Estimates for ideal, clean interfaces

Y2BiO2(103) [I4/mmm]/tungsten disilicide (001) [I4/mmm] junction by ML-predicted r2SCAN+rVV10 -> work of separation 1.7 J/m²
lutetium(10-10) [P63/mmc]/titanium nitride (100) [Fm-3m] junction by ML-predicted r2SCAN+rVV10 -> work of separation 2.6 J/m²
ThRh3(110) [Pm-3m]/PrMg(100) [Pm-3m] junction by ML-predicted r2SCAN+rVV10 -> work of separation 4.1 J/m²
dicalcium germanide (100) [Pnma]/SrCaGe(100) [Pnma] junction by ML-predicted r2SCAN+rVV10 -> work of separation 1.6 J/m²